| Formula | Space group | Case | Method | Surface energy [J/m²] |
|---|---|---|---|---|
| Cd<sub>3</sub>K<sub>2</sub>Te<sub>4</sub> | C2/c, #15 | (101)-oriented surface | ML-r2SCAN+rVV10 | 0.33 |
| CoIr<sub>3</sub>Si<sub>4</sub> | P3<sub>1</sub>, #144 | (11-22)-oriented surface | ML-r²SCAN | 2.01 |
| Ag(C<sub>4</sub>H<sub>8</sub>O<sub>2</sub>)Br<sub>2</sub>·2H<sub>2</sub>O | P2<sub>1</sub>/c, #14 | (011)-oriented surface | ML-r2SCAN+rVV10 | 0.19 |
| TlTi4SiN3 | Cmcm | (112) surface | ML-r²SCAN | 1.15 |